Formula  Space group  System  Theory  Remark  Result
bilayer of InSiS₃  -  -  ML-r2SCAN+rVV10  this method failed a lab check  interfacial work of separation 0.242 J/m²
ZnTi₃O₇  Cc  -  ML-HSE06 hybrid DFT  -  static k value 42.5
CdS (101̄0) contacted by InBi  -  -  ML-r2SCAN meta-GGA  -  interfacial energy 0.26 J/m²
InₓGa₁₋ₓSb (x = 0.5)/AlAs₁₋ₓSbₓ (x = 0.875) interface, coherently strained to (001)-oriented InAs  -  -  ML-HSE06 + SOC  this method failed a lab check  barrier height for holes going from In₀.₅Ga₀.₅Sb to AlAs₀.₁₂₅Sb₀.₈₇₅ 0.69 eV
FeCo3Ni4Si4  P63/mmc  -  ML-r2SCAN meta-GGA  -  predicted band-gap energy 0.00 eV
Sc₃AsN  Pnma  neutral missing N atom (v(N)), N-rich regime  ML-r2SCAN meta-GGA  -  formation enthalpy 4.77 eV
Ba₂C₆O  P3̄m1  Baᵢ diffusion, ion charge: 2, path: the easiest  ML-r2SCAN on a learned potential's paths  -  migration energy barrier 1.04 eV
CaMn₂O(PaO₄)₂  Pnma  -  ML-r2SCAN+U  -  CBM effective mass 3.3 m₀
GaAs (110) contacted by LaPd₃  -  -  ML-r2SCAN meta-GGA  -  interfacial energy 0.12 J/m²
CdMn₃O₇  R3̄  -  ML-r2SCAN+U and HSE06  -  static k value 12.5
film of tetragonal ZnSnP₂ (110) on cubic AlAs (110)  -  -  ML-r2SCAN+rVV10 with HSE06 band edges  -  barrier height for holes going from ZnSnP₂ to AlAs 0.24 eV
amorphous Fe84Ti13Al3 oxide  -  -  ML-r2SCAN+rVV10  a learned potential made the glass  formation energy E_f -2.27 eV per atom